Estimates, from a fitted model

# ML-estimated band gap [eV]; ML-estimated highest optical phonon frequency [wavenumbers]; ML-estimated thermal conductivity λ [W/(m K)]; ML-estimated shear modulus μ [GPa]; ML-estimated point of fusion [K]
Zn2MoS0.75Se0.25O7 = 4.05 1100 1.7 23.2 1100
Zr2SiSn2S8 = 1.86 510 1.1 18.9 1200
Sr3Os0.05Ru1.95O9 = 0.46 770 1.9 40.7 1500
MoSn2O5 = 2.28 860 3.0 24.5 1100
Nb2RbAsS10 = 1.81 540 1.2 12.2 950
K2As0.2P1.8O5F2 = 6.23 1200 1.0 12.5 760
FeScBa2Se5 = 0.72 280 0.8 22.3 1500
Bi2InO4Cl = 2.40 550 2.1 36.5 1300
Cd4Cu6Tl3Ba4O19 (I4/mmm) = 1.39 580 2.0 45.5 1400
Al0.6Fe1.4WO6 = 2.01 890 4.4 90 1600
Pr3O4 = 3.47 410 3.9 46.1 2400
SnGa5TeSb3 (P1) = 0.61 240 4.8 29.3 880
MoMgCa2O6 (I4/m) = 2.71 810 3.5 76 2100
CrNb3RbCl11 = 1.09 420 1.4 14.5 870
Y2.85Al0.15RuO7 = 1.41 790 2.5 76 2000
TbSI = 3.37 290 1.6 14.0 1700
ZnH9C5I2O3 = 3.59 3300 1.5 5.9 490
Cd2SiS4 = 3.09 530 1.6 19.5 1300
F6GaKPd = 3.22 620 2.3 23.0 1000
CGe2H6O8 = 5.74 2900 1.9 14.9 560
EuNaPS4 = 2.36 540 1.3 14.3 1100
P2CoWS6 = 1.31 560 5.9 22.7 1000
In3DySe6 = 1.08 220 0.70 21.1 1300
CoSeI = 1.45 290 2.6 17.2 920